Predictions of a model fitted to DFT for real and hypothetical materials (not first-principles results)

ML-PBEsol+U run on Y2NiRuO6 (P21/c) (remark: without LO-TO splitting) finished: top zone-centre optical mode = 652 1/cm
ML-r²SCAN run on CsW3Te3 (P63/m) (remark: without LO-TO splitting) finished: top zone-centre optical mode = 236 1/cm
ML-r2SCAN+U run on CaSnTeO6 (P-31c) (remark: without LO-TO splitting) finished: top zone-centre optical mode = 701 1/cm
ML-r2SCAN+U run on Ba2EuAlO5 (P21) (remark: without LO-TO splitting) finished: top zone-centre optical mode = 785 1/cm